Surrogate-model predictions

Within ML-r2SCAN+rVV10, cubic ScSb(100)/B2 SmRh(111) is found to have a work of separation of 2.09 J/m^2. Within ML-r2SCAN+rVV10, Ni(111) on a Ta2Si(101) substrate (remark: this method has passed no lab check, and failed one on pairs that react) is found to have a work of separation of 4.44 J/m^2.